Properties predicted by machine learning for materials that may not exist.

[an ML model of a dielectric-dependent hybrid + spin-orbit coupling] BaTiO3/PbTiO3, (001) orientation, at the in-plane lattice constant of NdGaO3 (remark: this method failed a lab check): valence band offset ΔEv (positive if lower in PbTiO3) = -1.0 eV